Approximate values from a learned model for known or invented materials (not simulated directly).

* RbYTi2B2O9 in Pmc21, no. 26: ML-r2SCAN cohesive energy Ec 6.56 eV/atom
* BaSrCaMoO6 in P222, no. 16: ML-r2SCAN cohesive energy Ec 5.77 eV/atom
* ScTiCoPt in F-43m, no. 216: ML-r2SCAN cohesive energy Ec 5.50 eV/atom
* InTiTaN4 in P4122, no. 91: ML-r2SCAN cohesive energy Ec 5.90 eV/atom